Machine-learning estimates, not calculations

Compound	Theory	Remark	Interfacial work of separation [J m-2]
CaZrO₃ (010) [Pnma] on ThOS (001) [P4/nmm]	ML-r2SCAN+rVV10	-	1
ScPt₃ (100) [Pm-3m] on AlInAs₂ (100) [P-4m2] [zincblende (110)]	ML-r2SCAN+rVV10	this method failed a lab check: work of separation	2.83
Cu₃Al (021) [Pmmn] on VB₂ (10-11) [P6/mmm]	ML-r2SCAN+rVV10	-	2.95
ScPdSb (110) [F-43m] on ScNiSb (110) [F-43m]	ML-r2SCAN+rVV10	-	3.25
P4/nmm ZrS(001) on P4132 Mo3Al2C(100)	ML-r2SCAN+rVV10	-	1.68
Nb₅Ge₃ (110) [I4/mcm] on KLaO₂ (10-14) [R-3m]	ML-r2SCAN+rVV10	this method failed a lab check: work of separation	1.43
BaGeO₃ (001) [P2₁2₁2₁] on NaBr (100) [Fm-3m]	ML-r2SCAN+rVV10	-	0.36
Pb(111) on ZrN(110) (rock salt structure)	ML-r2SCAN+rVV10	this method has passed no lab check, and failed one on pairs that react	1.77
Rb₃AuO (110) [Pm-3m] on AlAs (100) [F-43m]	ML-r2SCAN+rVV10	-	0.69
Ni₃Se₂ (11-20) [R32] on GaSb (110) [F-43m]	ML-r2SCAN+rVV10	this method failed a lab check: work of separation	1.9
La (001) on top of LaOBr (001) (matlockite structure)	ML-r2SCAN+rVV10	this method failed a lab check: a work of adhesion's change between two substrates	0.62
Im-3m Cr(100) on Pm-3m YbPd(111)	ML-r2SCAN+rVV10	-	2.7